Machine-learning estimates, not calculations

Task: estimate the ML-estimated r2SCAN+rVV10 result for CsCl-type SmRh(100) deposited on rhombohedral KYS2(0001) (remark: this method failed a lab check: work of separation).
Answer: ideal work of separation (W_sep) 0.78 J/m²

Task: estimate the ML-estimated r2SCAN+rVV10 result for Pb(111) on top of TiC(110) (remark: this method has passed no lab check, and failed one on pairs that react).
Answer: separation work 2.02 J/m²